Output of a DFT surrogate (not first-principles results).

rhombohedral YOF (0001)/tetragonal Sr3Ti2O7 (001) junction, coincidence cell 2 | ML-r²SCAN+rVV10 with HSE06 band edges | VBO (YOF relative to Sr3Ti2O7) -2.41 eV
cubic AgCl (100)/rhombohedral MgB9N (0001) junction | ML-r²SCAN+rVV10 with HSE06 band edges | VBO (AgCl relative to MgB9N) -0.96 eV
trirutile ZnSb2O6 (100)/tetragonal PtS (001) junction, coincidence cell 2 | ML-r²SCAN+rVV10 with HSE06 band edges | VBO (ZnSb2O6 relative to PtS) -2.48 eV
orthorhombic RbO (011)/rhombohedral Bi2Te2Se (0001) junction | ML-r²SCAN+rVV10 with HSE06 band edges | VBO (RbO relative to Bi2Te2Se) 0.33 eV